Machine-learning estimates, not calculations

crystal; method; remark; interface separation energy [J/m²]
body-centered cubic Nb (110) grown on CsCl-type TbMg (111); estimated r2SCAN+rVV10; -; 2.57
monoclinic Pt6Si5 (001) grown on hexagonal MgB2 (0001); estimated r2SCAN+rVV10; -; 3.68
cubic YB12 (110) grown on hexagonal MgTe (11-20); estimated r2SCAN+rVV10; this method failed a lab check: work of separation; 1.25
I4/mcm Hf2Si(001) on P-6m2 MoP(10-10); estimated r2SCAN+rVV10; -; 4.36